Estimated by a model fitted to DFT

crystal & functional & remark & result \\
\hline
In$_2$O$_3$ (11$\bar{2}$0) (corundum type)–Sn (100) interface & estimated r2SCAN+rVV10 & this method failed a lab check: a work of adhesion's change between two substrates & interfacial cleavage energy 0.92 J m⁻² \\
Immm Ti$_3$B$_4$ (001)/C2/m TiO (20$\bar{1}$) & estimated r2SCAN+rVV10 & - & work of separation (WoS) 2.08 J m⁻² \\
Pm$\bar{3}$m LuMg (111)/R$\bar{3}$c Ga$_2$O$_3$ (10$\bar{1}$1) & estimated r2SCAN+rVV10 & this method failed a lab check: work of separation & work of separation (WoS) 3.95 J m⁻² \\
P$\bar{3}$m1 Ta$_2$C (01$\bar{1}$1)/I$\bar{4}$2d CuAlTe$_2$ (103) & estimated r2SCAN+rVV10 & this method failed a lab check: work of separation & work of separation (WoS) 2.05 J m⁻² \\
P4$_2$/mnm MoO$_2$ (001)/Im$\bar{3}$m Fe (111) & estimated r2SCAN+rVV10 & - & work of separation (WoS) 2.55 J m⁻² \\
P4$_2$/n Hf$_3$Ge (110)/P6$_3$mc GaN (11$\bar{2}$0) & estimated r2SCAN+rVV10 & this method failed a lab check: work of separation & work of separation (WoS) 3.85 J m⁻² \\
Cmcm ScGe (001)/Fm$\bar{3}$m Au (110) & estimated r2SCAN+rVV10 & - & work of separation (WoS) 2.52 J m⁻² \\
Pm$\bar{3}$m LaPd$_3$ (110)/P6$_3$/mmc V$_2$AlC (10$\bar{1}$0) & estimated r2SCAN+rVV10 & - & work of separation (WoS) 2.86 J m⁻² \\
P6$_3$/mmc Mg (0001)/Pm$\bar{3}$m CsPbCl$_3$ (100) & estimated r2SCAN+rVV10 & this method failed a lab check: work of separation & work of separation (WoS) 0.36 J m⁻² \\
Cmmm Ta$_5$B$_6$ (010)/R$\bar{3}$m RbHoO$_2$ (10$\bar{1}$4) & estimated r2SCAN+rVV10 & this method failed a lab check: work of separation & work of separation (WoS) 1.14 J m⁻² \\
P6$_3$/mmc Cr$_2$AlC (0001)/Pm$\bar{3}$m YbPd (111) & estimated r2SCAN+rVV10 & - & work of separation (WoS) 3.45 J m⁻² \\
R-3m RbTbS2(10-14) on I-42d ZnSnSb2(110) & estimated r2SCAN+rVV10 & - & work of separation (WoS) 0.46 J m⁻² \\
Pm$\bar{3}$m Ni$_3$Si (100)/Pm$\bar{3}$n V$_3$Sn (100) & estimated r2SCAN+rVV10 & - & work of separation (WoS) 4.86 J m⁻² \\
Pnma SrNbO3(101) on P63/mcm Zr5Si3(10-10) & estimated r2SCAN+rVV10 & - & work of separation (WoS) 3.03 J m⁻² \\
P6$_3$/mmc Nb$_2$GaC (0001)/P$\bar{3}$m1 SrMg$_2$Sb$_2$ (0001) & estimated r2SCAN+rVV10 & this method failed a lab check: work of separation & work of separation (WoS) 2.2 J m⁻² \\
I4/mcm Ta$_2$B (101)/C2/m Pt$_3$Si (10$\bar{1}$) & estimated r2SCAN+rVV10 & - & work of separation (WoS) 5.49 J m⁻² \\
F$\bar{4}$3m ZnS (111)B/C2/c BiO$_2$ (111) & estimated r2SCAN+rVV10 & - & work of separation (WoS) 0.97 J m⁻² \\
P6/mmm YSi2(10-11) on P212121 GeF2(100) & estimated r2SCAN+rVV10 & this method failed a lab check: work of separation & work of separation (WoS) 0.53 J m⁻² \\
In(101) on V-ended V3Si(001) (A15 structure) & estimated r2SCAN+rVV10 & this method has passed no lab check, and failed one on pairs that react & interfacial cleavage energy 2.42 J m⁻² \\
Pnnm Ti$_2$Se (010)/Ccce AuSn$_4$ (001) & estimated r2SCAN+rVV10 & - & work of separation (WoS) 1.99 J m⁻² \\
I4/mmm HfH$_2$ (101)/Cm AlGa$_3$N$_4$ (010) [wurtzite (11-20)] & estimated r2SCAN+rVV10 & this method failed a lab check: work of separation & work of separation (WoS) 1.99 J m⁻² \\
Pm$\bar{3}$m LaZn (110)/R$\bar{3}$m MgAl$_2$Se$_4$ (0001) & estimated r2SCAN+rVV10 & this method failed a lab check: work of separation & work of separation (WoS) 0.55 J m⁻² \\
Cmcm Nb$_2$B$_3$ (010)/P4/mmm CoPt (001) & estimated r2SCAN+rVV10 & - & work of separation (WoS) 4.38 J m⁻² \\
P$\bar{3}$1c Ti$_3$O (0001)/Pm$\bar{3}$m TmTl (111) & estimated r2SCAN+rVV10 & - & work of separation (WoS) 2.99 J m⁻² \\